At the ML-r²SCAN level, V$_3$Si in contact with β-Ga$_2$O$_3$(001) shows an interfacial energy of 0.2 J/m2.

At the ML-r²SCAN level, GdB$_6$ in contact with AlGaN$_2$(10$\bar{1}$0) shows an interfacial energy of 1.5 J/m2.

According to ML-r²SCAN, ZrPt$_3$ in contact with SiGe(110) has an interfacial energy of 0.5 J/m2.

According to ML-r²SCAN, IrGa in contact with SiGe(100) has an interfacial energy of 0.2 J/m2.

At the ML-r²SCAN level, Sc$_5$Pb$_3$ in contact with BP(110) shows an interfacial energy of 0.2 J/m2.

At the ML-r²SCAN level, TaB in contact with Si(100) shows an interfacial energy of 2.0 J/m2.

At the ML-r²SCAN level, RuZn3 on 6H-SiC(0001) shows an interfacial energy of 1.3 J/m2.

According to ML-r²SCAN, PtGe in contact with BAs(001) has an interfacial energy of 0.7 J/m2.

According to ML-r²SCAN, WIr$_3$ in contact with 4H-SiC(0001) has an interfacial energy of 1.0 J/m2.

At the ML-r²SCAN level, NiGe in contact with c-BN(001) shows an interfacial energy of 4.6 J/m2.

According to ML-r²SCAN, ZrRh$_3$ in contact with Ga$_2$AsP(110) has an interfacial energy of 0.0 J/m2.

At the ML-r²SCAN level, ErH2 on InAlAs2(001) shows an interfacial energy of -0.2 J/m2.

At the ML-r²SCAN level, Sc$_3$CoC$_4$ in contact with GaP(100) shows an interfacial energy of -0.3 J/m2.

According to ML-r²SCAN, Pd$_2$Ge in contact with diamond(100) has an interfacial energy of 4.7 J/m2.

According to ML-r²SCAN, NbGa$_3$ in contact with InP(110) has an interfacial energy of 1.1 J/m2.

According to ML-r²SCAN, VB$_2$ in contact with ZnSe(001) has an interfacial energy of 1.7 J/m2.